According to an ML model of a dielectric-dependent hybrid + spin-orbit coupling, the junction between BaxPb1−xHfO3 (x = 0.5) and SrHfO3 (substrate: YScO3(001)) (remark: this method failed a lab check) has a conduction band discontinuity ΔEc (positive if higher in the second layer) of 1.48 eV.
At the ML-r2SCAN+rVV10 level, Al/Ba site exchange in orthorhombic Ba3AlAs3 [Cmce, No. 64] (charge: 0) shows an E_f (close antisite pair) of 3.46 eV.
At the ML-DD-RSH-CAM level, Te_O in orthorhombic Rb2O3 [Cmc2_1, No. 36] (remark: further charges may be stable) shows a (0/−1) defect level above the top of the valence band of 4.15 eV.
According to ML-r2SCAN with HSE06's shift, amorphous Si77B18La5 oxynitride with 59% N (remark: a learned potential made the glass; this method failed a lab check) has a predicted Tauc band gap of 4.84 eV.
According to ML-r2SCAN, BaMg2SbN [P4/mmm] (remark: without LO-TO splitting) has a top zone-centre optical mode of 393 cm⁻¹.
According to ML-r2SCAN, tetragonal Y6Al7Zn3Cu5Pd3 [I4mm, No. 107] has a bare plasma frequency ωpl of 3.87 eV.
According to ML-r2SCAN with HSE06's shift, glassy 67.8SiO2·14.9La2O3·8BaO·9.2TiO2 (remark: a learned potential made the glass; this method failed a lab check) has a predicted Tauc band gap of 4.86 eV.
At the ML-r2SCAN, without spin-orbit coupling, averaged at 300 K, over all directions level, monoclinic ScAl16Ag15Hg2O35 [Cc, No. 9] shows an avg. mh* of 5.5 mₑ.
According to ML-r2SCAN with HSE06's shift, glassy 81HfO2·13.1Al2O3·6Y2O3 (remark: a learned potential made the glass; this method failed a lab check) has a predicted Tauc band gap of 5.59 eV.
At the ML-r2SCAN+rVV10 level, the (001) monoclinic SrMg3Cu4Br12 surface [Cm, No. 8] shows a surface energy of 0.22 J/m2.
According to ML-r2SCAN+rVV10 and HSE06, triclinic CaAg2F6 [P-1, No. 2] has a high-frequency dielectric constant ε∞ of 3.01.
According to ML-r2SCAN, glassy 71Bi2O3·29Nb2O5 (remark: a learned potential made the glass) has a static relative permittivity εr of 29.3.
At the ML-r2SCAN level, Ni with Mg in solid solution (550 K) shows a grain boundary segregation free energy of -0.58 eV.
At the ML-r2SCAN level, amorphous La50Ti50 oxynitride with 22% N (remark: a learned potential made the glass) shows a static relative permittivity εr of 26.3.
At the ML-r2SCAN with HSE06 band edges level, W_Ta in trigonal Ba5Ta4O15 [P-3m1, No. 164] (under the most favorable growth conditions for the defect) (remark: further charges may be stable) shows a defect formation enthalpy with the Fermi energy at midgap of -1.08 eV.
At the ML-r2SCAN+rVV10 level, Cs2PbTe4 [Pnma] shows a bulk modulus K of 16.9 GPa.